These calculated values have been blurred a little, so none is exact

Task: estimate the approximate HSE06 hybrid DFT result for the Ga(Mg)–V(O) complex in cubic magnesium oxide MgO (Fm-3m).
Answer: association energy (Ga(Mg)^{×} + V(O)^{×} -> (Ga(Mg)–V(O))^{×}, energy cost of separating the pair) 1.34 eV